These calculated values have been blurred a little, so none is exact.

The predicted (+/3+) level's depth below the conduction band minimum for N on O's site next to N on O's site in ZrSiO4 (I41/amd) (remark: the host may rearrange around N_O–N_O(+3)), using approximate HSE06 hybrid DFT, is 4.3 eV.
The (0/2+) level's depth below the conduction band minimum for C at the O position next to Sn at the In position in c-indium oxide, according to approximate HSE06 hybrid DFT, is 0.08 eV.
Going by approximate HSE06 hybrid DFT, the (+/2+) level's depth below the conduction band minimum for As on Si's site next to Cl on C's site in 4H-SiC (P63mc) should be 0.92 eV.
Approximate HSE06 hybrid DFT predicts the (2-/-) level's depth below the conduction band minimum for N on Ge's site next to a vacancy of Ge in diamond-cubic Ge (Fd-3m) to be about 0.3 eV.
For the (+/2+) level's depth below the conduction band minimum for C on the Si site next to a N interstitial in 4H-silicon carbide (remark: C_Si–N_i(+2) can rearrange into a lower defect; the host may rearrange around C_Si–N_i(+2); C_Si–N_i(+1) can rearrange into a lower defect; the host may rearrange around C_Si–N_i(+1); C_Si–N_i can rearrange into a lower defect), the approximate HSE06 hybrid DFT value is about 2.1 eV.
